compound, symmetry, functional, predicted band gap [eV]
Sr22Nb8O33, Ibam, ML-r²SCAN, 0.00
CsRhS2Se2Si, "R3, No. 146", ML-r²SCAN, 1.55